Estimates for ideal, clean interfaces

crystal, theory, remark, work of separation per unit area [J m-2]
Pm-3m MgPd(110) on I4mm BaSrTi2O6(100) [perovskite (110)], surrogate r²SCAN+rVV10, this method failed a lab check: work of separation, 1.52